Estimates from a network trained on simulations for real and hypothetical materials (not calculations):

ML-DFT (r2SCAN) run on NbSmB₄ [P6/mmm, #191] finished: cohesive energy = 6.65 eV atom⁻¹
ML-DFT (r2SCAN) run on AlZnCa₂ [Amm2, #38] finished: cohesive energy = 2.55 eV atom⁻¹
ML-DFT (r2SCAN) run on Zr₁₆Mn₃Al₄Ge₁₆Mo₉ [I4mm, #107] finished: cohesive energy = 5.43 eV atom⁻¹
ML-DFT (r2SCAN) run on Sc3Hg2C [Cmmm] finished: cohesive energy = 4.03 eV atom⁻¹
ML-r2SCAN+rVV10 run on Sr5Ga2As6 [Pbam] finished: cohesive energy = 3.75 eV atom⁻¹
ML-DFT (r2SCAN) run on Ge₆In₂NbN [Fm-3m, #225] finished: cohesive energy = 3.81 eV atom⁻¹
ML-DFT (r2SCAN) run on Pb2CrO4(SeO3) [P21/c] finished: cohesive energy = 4.25 eV atom⁻¹
ML-r2SCAN+rVV10 run on SnTiCdSe₄Br₂ [P3m1, #156] finished: cohesive energy = 3.49 eV atom⁻¹
ML-DFT (r2SCAN) run on Ir₃RhZr₂Sb₄ [P-4m2, #115] finished: cohesive energy = 5.33 eV atom⁻¹
ML-DFT (r2SCAN) run on Rh₂Pd₂Fe₅Zn₄ [Pmmn, #59] finished: cohesive energy = 3.87 eV atom⁻¹
ML-DFT (r2SCAN) run on FeNi2BeN [P4/mmm] finished: cohesive energy = 4.65 eV atom⁻¹
ML-r2SCAN+rVV10 run on Ru₇Ni₃ [Pm, #6] finished: cohesive energy = 5.98 eV atom⁻¹